Predictions of a model fitted to DFT for real and hypothetical materials (not simulated directly)

melt-quenched amorphous Fe0.73Mo0.2C0.07 was studied in ML-DFT-r2SCAN (remark: a learned potential made the glass; the modulus is about 15% above a fully relaxed glass's), where its Young's modulus equals 153 GPa.

Within ML-r2SCAN+rVV10, glassy Al0.72Si0.24Zr0.04O1.64 (remark: a learned potential made the glass) is found to have a Young's modulus of 129 GPa.

Within ML-r2SCAN+rVV10, glassy Ge0.22As0.18Te0.16Se0.44 (remark: a learned potential made the glass) is found to have a Young's modulus of 18 GPa.

amorphous Hf42Al36Ti22 oxide was studied in ML-r2SCAN+rVV10 (remark: a learned potential made the glass), where its Young's modulus equals 147 GPa.

glassy Si0.51Te0.1Se0.39 was studied in ML-r2SCAN+rVV10 (remark: a learned potential made the glass), where its Young's modulus equals 31 GPa.

Within ML-DFT-r2SCAN, amorphous Zr73Ti9Fe18 (remark: a learned potential made the glass; the modulus is about 15% above a fully relaxed glass's) is found to have a Young's modulus of 66 GPa.

amorphous P13Ge2Te67S18 was studied in ML-r2SCAN+rVV10 (remark: a learned potential made the glass), where its Young's modulus equals 19 GPa.

Within ML-r2SCAN+rVV10, glassy Ca0.79Ga0.21O1.1 (remark: a learned potential made the glass) is found to have a Young's modulus of 74 GPa.

Within ML-DFT-r2SCAN, glassy Zr0.42Si0.58 (remark: a learned potential made the glass; the modulus is about 15% above a fully relaxed glass's) is found to have a Young's modulus of 139 GPa.

amorphous Fe90B10 was studied in ML-DFT-r2SCAN (remark: a learned potential made the glass; the modulus is about 15% above a fully relaxed glass's), where its Young's modulus equals 154 GPa.

Within ML-r2SCAN+rVV10, glassy Ga0.49Hf0.45La0.06O1.725 (remark: a learned potential made the glass) is found to have a Young's modulus of 123 GPa.

glassy Ge0.68Ga0.2Ta0.12O1.96 was studied in ML-r2SCAN+rVV10 (remark: a learned potential made the glass), where its Young's modulus equals 55 GPa.

glassy Si0.64Al0.3Ca0.06O1.79 was studied in ML-r2SCAN+rVV10 (remark: a learned potential made the glass), where its Young's modulus equals 76 GPa.

glassy Mo0.15B0.85 (density 2.529 g/cm³) was studied in ML-r2SCAN+rVV10 (remark: a learned potential made the glass), where its Young's modulus equals 356 GPa.

amorphous Si66Ba26Fe8 oxide was studied in ML-r2SCAN+rVV10 (remark: a learned potential made the glass), where its Young's modulus equals 56 GPa.

glassy W0.42Hf0.41Ti0.17O2.42 was studied in ML-r2SCAN+rVV10 (remark: a learned potential made the glass), where its Young's modulus equals 69 GPa.

Within ML-r2SCAN+rVV10, glassy La0.56Mg0.34Hf0.1O1.38 (remark: a learned potential made the glass) is found to have a Young's modulus of 93 GPa.

glassy C-H (44 at.% H, balance C, density 2.156 g/cm³) was studied in ML-r2SCAN+rVV10 (remark: a learned potential made the glass), where its Young's modulus equals 235 GPa.

Within ML-r2SCAN+rVV10, amorphous Sb29Te16As15Se40 (remark: a learned potential made the glass) is found to have a Young's modulus of 19 GPa.

melt-quenched amorphous Zr0.84Ir0.08Ca0.08 was studied in ML-DFT-r2SCAN (remark: a learned potential made the glass; the modulus is about 15% above a fully relaxed glass's), where its Young's modulus equals 60 GPa.

amorphous Y62Zr27Cr11 oxide was studied in ML-r2SCAN+rVV10 (remark: a learned potential made the glass), where its Young's modulus equals 117 GPa.

glassy hafnium silicon phosphorus oxynitride (Si/(Hf+Si+P) = 0.21, P/(Hf+Si+P) = 0.05, N/(N+O) = 0.1) was studied in ML-r2SCAN+rVV10 (remark: a learned potential made the glass), where its Young's modulus equals 129 GPa.

amorphous Fe69W31 was studied in ML-DFT-r2SCAN (remark: a learned potential made the glass; the modulus is about 15% above a fully relaxed glass's), where its Young's modulus equals 174 GPa.

glassy Fe0.6Si0.15O0.05H0.2 (density 2.250 g/cm³) was studied in ML-r2SCAN+rVV10 (remark: a learned potential made the glass), where its Young's modulus equals 166 GPa.